Approximate values from a learned model for possibly hypothetical materials (not calculations):

When amorphous Si₀.₇₇Zr₀.₂₃OxNy (N/(N+O) = 0.06) is calculated with ML-r2SCAN meta-GGA (remark: a learned potential made the glass), the static dielectric constant is 6.27.

We ran ML-r2SCAN meta-GGA on amorphous MgO-Ta₂O₅-P₂O₅ (19.3 mol% Ta₂O₅ and 14 mol% P₂O₅, balance MgO) (remark: a learned potential made the glass) and found that its static dielectric constant is 10.9.